Surrogate-model predictions

Within ML-estimated HSE06, the S_Ge-Cu_i pair in diamond-cubic Ge is found to have a binding energy (positive if they attract) (between neutral defects) of 0.79 eV.

Within estimated HSE06, a C_Si substitution next to Zn in place of one Hf atom in hafnon, HfSiO4 (remark: shallow levels aren't counted) is found to have a E(0/-1) − E_VBM of 1.26 eV.

Within ML-estimated r2SCAN, C migration by the interstitial mechanism in BAs (F-43m) (zinc-blende, charge -1) is found to have a hopping barrier for long-range diffusion of 1.15 eV.

Within ML-predicted HSE06, a nearest-neighbor pair of Si on the As site and substitutional Ag on the Ga sublattice in cubic GaAs (remark: shallow levels aren't counted) is found to have a location of ε(0/-1) above the valence band edge of 0.05 eV.

Within ML-predicted HSE06, vanadium in an interstitial position next to substitutional Mg on the Si site in beta-Si3N4 is found to have a pairing energy (Mg_Si′′ + vanadium_i× ⇌ (Mg_Si-vanadium_i)′′, energy released on pairing) of 0.47 eV.

The 1NN complex of the Mn_i defect with the Mg_Ga substitutional defect in zinc-blende GaP was studied in ML-HSE06 (remark: shallow levels aren't counted), where its CBM-referenced depth of ε(0/-1) equals 0.53 eV.

Interstitial Ni diffusion in WSe2 (P63/mmc) (bulk 2H, charge +1) was studied in ML-estimated HSE06, where its long-range migration barrier equals 0.75 eV.

Within ML-predicted HSE06, a nearest-neighbor pair of Ta substituting for Ga and Sc at an In site in CuAu-I ordered InGaAs2 (an ordered alloy) is found to have a stabilization energy of the pair in Sc_In(0) + Ta_Ga(+2) → Sc_In–Ta_Ga(+2) of 0 eV.

Within ML-predicted HSE06, a nearest-neighbor pair of a Ni_i interstitial and tin substituting for carbon in cubic diamond (C) is found to have a defect-pair binding energy for Sn_C(0) + Ni_i(-1) → Sn_C–Ni_i(-1) of 1.01 eV.

The Ba_Hf-P_O complex in monoclinic HfO2 (P21/c) was studied in estimated HSE06, where its binding energy for Ba_Hf(-2) + P_O(+1) → Ba_Hf–P_O(-1) equals 1.73 eV.

Cl on S's site next to Ni on Mo's site in 2H-MoS2 (P63/mmc) was studied in surrogate HSE06, where its binding energy (positive if they attract) (Fermi level at mid-gap) equals 1.12 eV.

A single Sc atom replacing Sr and one Mo atom in place of a host Sr atom side by side in tetragonal SrTiO3 (I4/mcm) was studied in ML-predicted HSE06, where its binding energy (positive if they attract) (Mo_Sr(+2) + Sc_Sr(+1) → Mo_Sr–Sc_Sr(+3)) equals 0.08 eV.

Within ML-predicted HSE06, F substituting for O with Ge on the Zn sublattice as its nearest neighbour in InGaZnO4 (P2/m) (an ordered alloy) (remark: shallow levels aren't counted) is found to have a +3/+1 thermodynamic level (from VBM) of 2.76 eV.

Within ML-predicted HSE06, a nearest-neighbor pair of substitutional Mn on the Al sublattice and La on the Al site in alpha-Al2O3 (R-3c) (remark: shallow levels aren't counted) is found to have a (+2/+1) level measured from the valence band maximum of 0.83 eV.

A complex of Al in place of one Mg atom and a N_i interstitial in rock-salt MgO was studied in ML-HSE06, where its binding energy for all-neutral constituents equals 4.23 eV.

The Ga_P-N_P complex in zinc-blende InP was studied in ML-HSE06 (remark: shallow levels aren't counted), where its +2/+1 transition level relative to the CBM (downward) equals 1.26 eV.

The Ge_La-I_O complex in hexagonal La2O3 was studied in ML-HSE06 (remark: shallow levels aren't counted), where its +4/+2 thermodynamic level (from VBM) equals 0.76 eV.

Within ML-predicted HSE06, the V_C-F_i complex in 4H-SiC (P63mc) is found to have a binding energy (positive if they attract) (v_C(+1) + F_i(+1) → v_C–F_i(+2)) of 3.11 eV.

The 0 state of the interstitial Cu atom in rhombohedral LiTaO3 was studied in estimated r2SCAN, where its hopping barrier for long-range diffusion equals 0.84 eV.

A complex of a K_Ga substitution and niobium substituting for gallium in beta-Ga2O3 was studied in ML-HSE06, where its complex binding energy for total charge -1 equals 0.92 eV.

Within surrogate HSE06, H at an interstitial site next to Sb occupying one Si site in zinc-blende SiGe (an ordered alloy) is found to have a binding energy (positive if they attract) (between neutral defects) of 1.46 eV.

Within ML-predicted HSE06, a single Sb atom replacing Sn and Si substituting for Sn side by side in rutile SnO2 (P42/mnm) (remark: shallow levels aren't counted) is found to have a location of ε(+2/+1) above the valence band edge of 0.16 eV.

Within estimated HSE06, Mg on Ge's site next to N on O's site in quartz-type GeO2 (remark: shallow levels aren't counted) is found to have an energy of the 0/-1 transition above the valence band top of 3.37 eV.

Within ML-predicted r2SCAN, Sn interstitial in the +4 charge state in rhombohedral LaAlO3 is found to have a migration barrier of 2 eV.

Fe in interstitial configuration carrying total charge +3 in GaN (wurtzite) was studied in estimated r2SCAN, where its energy barrier for diffusion (excluding formation) equals 1.49 eV.

Within estimated HSE06, Sn occupying one Zn site directly beside Ni substituting for Zn in wurtzite ZnO (P63mc) (remark: shallow levels aren't counted) is found to have a transition level above valence band (+1/0) of 2.39 eV.

A missing oxygen atom beside tellurium at an oxygen site in alpha-SnO was studied in ML-predicted HSE06 (remark: shallow levels aren't counted), where its transition level for +2/0 relative to the VBM equals 0.3 eV.

Cd at a Ce site paired with a Ni atom at an interstitial site in cubic CeO2 was studied in ML-estimated HSE06, where its binding energy associated with Cd_Ce(0) + Ni_i(+2) → Cd_Ce–Ni_i(+2) equals 1.94 eV.

The +2 state of Sn atom at an interstitial site in AlAs (F-43m) (zinc-blende) was studied in ML-HSE06, where its long-range migration barrier equals 1.45 eV.

Within ML-HSE06, the nearest-neighbour pair of Na at an interstitial site and one W atom in place of a host Y atom in C-type Y2O3 is found to have a binding energy at E_F = the conduction band's bottom of 1.05 eV.

The F-on-Si substitution next to Ag at a site normally held by Si in diamond cubic Si was studied in surrogate HSE06, where its binding energy (positive if they attract) (between neutral defects) equals 2.83 eV.

Within ML-estimated HSE06, lanthanum substituting for zirconium beside indium on the zirconium site in monoclinic ZrO2 (P21/c) is found to have a binding energy when E_F lies at the host's own trapped hole's level of 0.98 eV.